Predictions of a model fitted to DFT:

ML-r2SCAN+rVV10 with HSE06 band edges predicts that tetragonal Rb2HgO2 (001) with a rhombohedral Al2O3 (11-23) overlayer has a valence band lineup (Al2O3 measured from Rb2HgO2) of 0.29 eV.
ML-r2SCAN+rVV10 with HSE06 band edges predicts that cubic BaZrO3 (110) with a pyrite-type PtAs2 (110) overlayer has a valence band lineup (PtAs2 measured from BaZrO3) of 2.77 eV.
ML-r2SCAN+rVV10 with HSE06 band edges gives trigonal ZrSe2 (0001) with a cubic GaSb (110) overlayer a valence band lineup (GaSb measured from ZrSe2) of 0.78 eV.
ML-r2SCAN+rVV10 with HSE06 band edges predicts that orthorhombic perovskite YScO3 (100) with a cubic BeS (110) overlayer, coincidence cell 2 has a valence band lineup (BeS measured from YScO3) of 1.72 eV.
ML-r2SCAN+rVV10 with HSE06 band edges gives P42/mnm RuIn3(100) on P42/mnm SnO2(110), fit 2 a valence band lineup (RuIn3 measured from SnO2) of 3.03 eV.
ML-r2SCAN+rVV10 with HSE06 band edges gives TiO2 (110) (P42/mnm) with an orthorhombic Na2S5 (110) overlayer a valence band lineup (Na2S5 measured from TiO2) of 2.02 eV.
ML-r2SCAN+rVV10 with HSE06 band edges predicts that trigonal SiO2 (01-11) with an orthorhombic In4Te3 (100) overlayer has a valence band lineup (In4Te3 measured from SiO2) of 4.41 eV.
ML-r2SCAN+rVV10 with HSE06 band edges gives tetragonal BaSe3 (101) with a cubic BaF2 (111) overlayer, coincidence cell 2 a valence band lineup (BaF2 measured from BaSe3) of -4.23 eV.
ML-r2SCAN+rVV10 with HSE06 band edges gives R-3m LaCuO2(01-12) on P41212 TeO2(101) a valence band lineup (LaCuO2 measured from TeO2) of 1.20 eV.
ML-r2SCAN+rVV10 with HSE06 band edges predicts that Fd-3m La2Hf2O7(110) on P-4m2 Si3Ge(112) [diamond structure (110)] has a valence band lineup (La2Hf2O7 measured from Si3Ge) of -3.43 eV.
ML-r2SCAN+rVV10 with HSE06 band edges predicts that F-43m InAs(100) on Fm-3m GeTe(110) has a valence band lineup (InAs measured from GeTe) of -0.62 eV.
ML-r2SCAN+rVV10 with HSE06 band edges predicts that rhombohedral MoS2 (0001) with an orthorhombic LaRhO3 (110) overlayer has a valence band lineup (LaRhO3 measured from MoS2) of 0.02 eV.
ML-r2SCAN+rVV10 with HSE06 band edges predicts that tetragonal SrTiN2 (001) with a tetragonal Ba3In2O6 (001) overlayer has a valence band lineup (Ba3In2O6 measured from SrTiN2) of -1.71 eV.
ML-r2SCAN+rVV10 with HSE06 band edges predicts that cubic Si (110) with a hexagonal InGaO3 (0001) overlayer, coincidence cell 2 has a valence band lineup (InGaO3 measured from Si) of -3.18 eV.
ML-r2SCAN+rVV10 with HSE06 band edges gives orthorhombic YAlO3 (110) with a chalcopyrite CuInTe2 (110) overlayer, coincidence cell 2 a valence band lineup (CuInTe2 measured from YAlO3) of 3.50 eV.
ML-r2SCAN+rVV10 with HSE06 band edges predicts that cubic BaSnO3 (100) with a tetragonal MnF2 (100) overlayer, coincidence cell 3 has a valence band lineup (MnF2 measured from BaSnO3) of 0.92 eV.